Surrogate-model predictions

film of fcc Pd(111) on hexagonal SrCuAs(10-10); ML-r2SCAN+rVV10 (remark: this method failed a lab check: work of separation); ideal work of separation: 1.91 J/m²
P-3m1 ZrS2(0001) on P-3m1 BaMg2Sb2(0001); ML-r2SCAN+rVV10; ideal work of separation: 0.49 J/m²
film of orthorhombic PtSi(101) on zircon-type HfSiO4(100); ML-r2SCAN+rVV10 (remark: this method failed a lab check: work of separation); ideal work of separation: 0.9 J/m²
C2/m TiO(20-1) on Cmcm ZrSi(111); ML-r2SCAN+rVV10; ideal work of separation: 2.08 J/m²
film of hexagonal Nb3S4(10-10) on cubic RuSi(110); ML-r2SCAN+rVV10 (remark: this method failed a lab check: work of separation); ideal work of separation: 1.97 J/m²
film of cubic Rb2Te(111) on orthorhombic CaCl2(010); ML-r2SCAN+rVV10; ideal work of separation: 0.15 J/m²
film of hexagonal WC(10-10) on rhombohedral RbTbSe2(0001); ML-r2SCAN+rVV10 (remark: this method failed a lab check: work of separation); ideal work of separation: 0.45 J/m²
Pm-3n Mo3Ga(110) on Pm-3m ZrIr3(110); ML-r2SCAN+rVV10; ideal work of separation: 6.35 J/m²
film of tetragonal Nb3Si2(110) on trigonal MgI2(0001); ML-r2SCAN+rVV10 (remark: this method failed a lab check: work of separation); ideal work of separation: 0.46 J/m²
Fm-3m PbS(100) on P4/nmm BaZrN2(001); ML-r2SCAN+rVV10; ideal work of separation: 0.96 J/m²
film of delafossite PtCoO2(0001) on C15 MgCu2(110); ML-r2SCAN+rVV10; ideal work of separation: 4.76 J/m²
film of antifluorite Rh2P(100) on cubic RbGeI3(100); ML-r2SCAN+rVV10 (remark: this method failed a lab check: work of separation); ideal work of separation: 1.94 J/m²
film of antifluorite Rh2P(110) on rock-salt NaI(110); ML-r2SCAN+rVV10 (remark: this method failed a lab check: work of separation); ideal work of separation: 0.65 J/m²
P4/mbm Ta3B2(100) on Fd-3m Fe3O4(111); ML-r2SCAN+rVV10; ideal work of separation: 3.94 J/m²
Cmcm Zr3AlN(001) on Fm-3m VN(100); ML-r2SCAN+rVV10; ideal work of separation: 2.71 J/m²
R-3m Sr3V2O8(0001) on Fm-3m NaCl(100); ML-r2SCAN+rVV10; ideal work of separation: 0.44 J/m²